Machine-learning estimates, not calculations

ML-estimated r2SCAN+rVV10 gives Cmcm HfTe5(010) on I4/mcm Ni2B(101) an ideal work of separation of 1.09 J/m².